Estimated by a model fitted to DFT

[ML-estimated r2SCAN+rVV10] cubic NdHg(110)/tetragonal SnO2(110) (remark: this method failed a lab check: work of separation): work of separation W_sep = 2.47 J/m2
[ML-estimated r2SCAN+rVV10] cubic V3Sb(110)/cubic Pd(110): work of separation W_sep = 5.95 J/m2
[ML-estimated r2SCAN+rVV10] hexagonal Zn(0001)/tetragonal Hf3Si2(110): work of separation W_sep = 3.12 J/m2
[ML-estimated r2SCAN+rVV10] cubic Cu3Au(111)/cubic ZrMo2(111): work of separation W_sep = 3.88 J/m2
[ML-estimated r2SCAN+rVV10] P4132 Ta3Al2C(100) on Pnma Co2Si(001): work of separation W_sep = 4.21 J/m2
[ML-estimated r2SCAN+rVV10] cubic YZn(110)/cubic MgCu2(100): work of separation W_sep = 2.56 J/m2
[ML-estimated r2SCAN+rVV10] R3m NiS(11-20) on Cmcm SnSe(010) (remark: this method failed a lab check: work of separation): work of separation W_sep = 0.53 J/m2
[ML-estimated r2SCAN+rVV10] rhombohedral Ni3S2(21-31)/hexagonal SrPd5(0001): work of separation W_sep = 2.19 J/m2
[ML-estimated r2SCAN+rVV10] Fd-3m MgCu2(110) on I4/mcm Mo5Si3(110): work of separation W_sep = 3.49 J/m2
[ML-estimated r2SCAN+rVV10] P63/mmc Hf(10-11) on Fm-3m InTe(111): work of separation W_sep = 2.38 J/m2
[ML-estimated r2SCAN+rVV10] rhombohedral As(0001)/orthorhombic HfSi2(010): work of separation W_sep = 1.8 J/m2
[ML-estimated r2SCAN+rVV10] CuZn(110)/TaN-terminated ε-TaN-type TaN(0001) (remark: this method has passed no lab check, and failed one on pairs that react): work of separation W_sep = 2.05 J/m2
[ML-estimated r2SCAN+rVV10] trigonal GaPO4(10-10)/cubic K2Se(111): work of separation W_sep = 0.48 J/m2
[ML-estimated r2SCAN+rVV10] hexagonal Sr(10-10)/orthorhombic Cu3Ge(001): work of separation W_sep = 1.85 J/m2
[ML-estimated r2SCAN+rVV10] hexagonal Ti3Al(10-10)/monoclinic CoGe(001): work of separation W_sep = 4.47 J/m2
[ML-estimated r2SCAN+rVV10] R-3c Ni3C(10-14) on I4/mcm Ir3Si(101): work of separation W_sep = 4.27 J/m2
[ML-estimated r2SCAN+rVV10] cubic YNi2(110)/rhombohedral AlF3(10-14) (remark: this method failed a lab check: work of separation): work of separation W_sep = 1.43 J/m2
[ML-estimated r2SCAN+rVV10] monoclinic ScTaO4(110)/cubic InAs(110): work of separation W_sep = 0.5 J/m2
[ML-estimated r2SCAN+rVV10] Pm-3m NbRh3(111) on Pa-3 SrN2O6(111) (remark: this method failed a lab check: work of separation): work of separation W_sep = 0.82 J/m2
[ML-estimated r2SCAN+rVV10] hexagonal Pt2Si3(0001)/hexagonal YSF(0001) (remark: this method failed a lab check: work of separation): work of separation W_sep = 0.9 J/m2
[ML-estimated r2SCAN+rVV10] Pm-3m TmMg(100) on P63/mcm Ti5Si3(0001): work of separation W_sep = 2.91 J/m2
[ML-estimated r2SCAN+rVV10] trigonal Ta2C(0001)/hexagonal MgB2(10-10): work of separation W_sep = 5.72 J/m2
[ML-estimated r2SCAN+rVV10] cubic Au(111)/rhombohedral CrGeTe3(0001) (remark: this method failed a lab check: work of separation): work of separation W_sep = 0.72 J/m2
[ML-estimated r2SCAN+rVV10] hexagonal NbSe2(0001)/tetragonal ZrO2(100) (remark: this method failed a lab check: work of separation): work of separation W_sep = 0.51 J/m2